{"formula": "ordered Ba0.5Ca0.5MgCuAg", "sg": "R3m", "xc": "ML-DFT (r2SCAN)", "cohesive energy including spin-orbit coupling [eV/atom]": 2.7}
{"formula": "OsAu2H6", "sg": "Fm-3m", "xc": "ML-DFT (r2SCAN)", "cohesive energy including spin-orbit coupling [eV/atom]": 3.1}
{"formula": "UTiGe2Ir9Os2", "sg": "P4/mmm", "xc": "ML-DFT (r2SCAN)", "cohesive energy including spin-orbit coupling [eV/atom]": 6.4}
{"formula": "TiAu3", "sg": "Pmmn", "xc": "ML-DFT (r2SCAN)", "cohesive energy including spin-orbit coupling [eV/atom]": 4.2}
{"formula": "N2Rh5As", "sg": "Pbam", "xc": "ML-DFT (r2SCAN)", "cohesive energy including spin-orbit coupling [eV/atom]": 4.9}
{"formula": "Sr4W3SO15", "sg": "R3", "xc": "ML-DFT (r2SCAN)", "cohesive energy including spin-orbit coupling [eV/atom]": 6.0}
{"formula": "ordered SrTe0.5S0.5", "sg": "P6_3/mmc", "xc": "ML-r²SCAN+rVV10", "cohesive energy including spin-orbit coupling [eV/atom]": 4.5}
{"formula": "InPt8Rh4", "sg": "C2/m", "xc": "ML-DFT (r2SCAN)", "cohesive energy including spin-orbit coupling [eV/atom]": 5.1}
{"formula": "NaMoS2O8", "sg": "C2/m", "xc": "ML-DFT (r2SCAN)", "cohesive energy including spin-orbit coupling [eV/atom]": 4.7}
{"formula": "AuGa8V4ZrO24", "sg": "P2_1/m", "xc": "ML-DFT (r2SCAN)", "cohesive energy including spin-orbit coupling [eV/atom]": 5.4}
{"formula": "BaCu2BiP3Rh3", "sg": "Cm", "xc": "ML-DFT (r2SCAN)", "cohesive energy including spin-orbit coupling [eV/atom]": 4.3}
{"formula": "Mo6Ta5Sc", "sg": "Immm", "xc": "ML-DFT (r2SCAN)", "cohesive energy including spin-orbit coupling [eV/atom]": 6.4}
{"formula": "Ni7Ge2Sb", "sg": "I4/mmm", "xc": "ML-DFT (r2SCAN)", "cohesive energy including spin-orbit coupling [eV/atom]": 4.4}
{"formula": "In7Au", "sg": "Fm-3m", "xc": "ML-DFT (r2SCAN)", "cohesive energy including spin-orbit coupling [eV/atom]": 2.4}
{"formula": "V4Pt2La3", "sg": "C2/m", "xc": "ML-DFT (r2SCAN)", "cohesive energy including spin-orbit coupling [eV/atom]": 4.9}
{"formula": "Mg2CaSbAs", "sg": "P4/nmm", "xc": "ML-DFT (r2SCAN)", "cohesive energy including spin-orbit coupling [eV/atom]": 3.1}
{"formula": "Zn5Ni6Ge", "sg": "Cmmm", "xc": "ML-DFT (r2SCAN)", "cohesive energy including spin-orbit coupling [eV/atom]": 3.5}
{"formula": "InWNi6", "sg": "P4/mmm", "xc": "ML-DFT (r2SCAN)", "cohesive energy including spin-orbit coupling [eV/atom]": 4.7}
{"formula": "LaIr", "sg": "Cmcm", "xc": "ML-DFT (r2SCAN)", "cohesive energy including spin-orbit coupling [eV/atom]": 5.8}
{"formula": "ReTiGe", "sg": "P-62m", "xc": "ML-DFT (r2SCAN)", "cohesive energy including spin-orbit coupling [eV/atom]": 5.8}
{"formula": "IrRhSr2O6", "sg": "Fm-3m", "xc": "ML-DFT (r2SCAN)", "cohesive energy including spin-orbit coupling [eV/atom]": 5.1}
{"formula": "Pd6Ir24FeMn", "sg": "I4/mcm", "xc": "ML-DFT (r2SCAN)", "cohesive energy including spin-orbit coupling [eV/atom]": 5.8}
{"formula": "Ga3Rh2Co", "sg": "P4/mmm", "xc": "ML-DFT (r2SCAN)", "cohesive energy including spin-orbit coupling [eV/atom]": 4.5}
{"formula": "Bi5Ra8S", "sg": "I-4", "xc": "ML-r²SCAN+rVV10", "cohesive energy including spin-orbit coupling [eV/atom]": 3.2}
{"formula": "Pd4IrSc5", "sg": "P-42m", "xc": "ML-DFT (r2SCAN)", "cohesive energy including spin-orbit coupling [eV/atom]": 5.3}
{"formula": "InRe3N6", "sg": "P6322", "xc": "ML-DFT (r2SCAN)", "cohesive energy including spin-orbit coupling [eV/atom]": 5.5}
{"formula": "Mg2W5AlSi2", "sg": "P4/mbm", "xc": "ML-DFT (r2SCAN)", "cohesive energy including spin-orbit coupling [eV/atom]": 5.4}
{"formula": "Au2Mg2LaAs2", "sg": "R-3m", "xc": "ML-DFT (r2SCAN)", "cohesive energy including spin-orbit coupling [eV/atom]": 3.7}
{"formula": "Nb4Ir5Ti", "sg": "C2/m", "xc": "ML-DFT (r2SCAN)", "cohesive energy including spin-orbit coupling [eV/atom]": 6.9}
{"formula": "Ga2Cu6Rh", "sg": "P2", "xc": "ML-DFT (r2SCAN)", "cohesive energy including spin-orbit coupling [eV/atom]": 4.0}
{"formula": "Sn4Ni4Sc3", "sg": "Immm", "xc": "ML-DFT (r2SCAN)", "cohesive energy including spin-orbit coupling [eV/atom]": 4.3}
{"formula": "Cs2Ca3La3Zn12Ag2", "sg": "P-1", "xc": "ML-DFT (r2SCAN)", "cohesive energy including spin-orbit coupling [eV/atom]": 2.2}